As2BaMg2 (Fddd, orthorhombic) by ML-r2SCAN+rVV10 (remark: without LO-TO splitting) -> highest optical phonon frequency at Γ 311 cm^-1
B14H7N4RbTi31 (C2/m, monoclinic) by ML-DFT (PBEsol) -> formation energy -0.81 eV atom⁻¹